compound	symmetry	case	method	result
C3 Hf5 Sn2	R-3m	(11-23) surface	ML-r2SCAN meta-GGA	adsorption energy E_ads of F at the r2SCAN level -2.76 eV
Co1 Mn3	Imm2	(001) surface	ML-RPBE	DFT-RPBE adsorption energy E_ads of N -1.20 eV